Crystal; Space group; Functional; Longitudinal elastic wave velocity (vl) [km s⁻¹]
Si12H24Ca2MnN6O24; C2/c; ML-r2SCAN+U+rVV10; 6.10
ZrAl2Si; P42/mmc; ML-DFT-r2SCAN; 7.23